{"formula": "BiKTe₂", "sg": "R3̄m", "xc": "ML-r2SCAN+rVV10 shifted to the HSE06 gap", "RI at 589 nm (along c)": 3.76}
{"formula": "NbO₁₂P₃Si", "sg": "R3c", "xc": "ML-r2SCAN shifted to the HSE06 gap", "RI at 589 nm (along c)": 1.74}
{"formula": "BaIrO₆V", "sg": "P312", "xc": "ML-r2SCAN shifted to the HSE06 gap", "RI at 589 nm (along c)": 2.33}
{"formula": "ZnMnF6", "sg": "P-31c", "xc": "ML-r2SCAN+U shifted to the HSE06 gap", "RI at 589 nm (along c)": 1.74}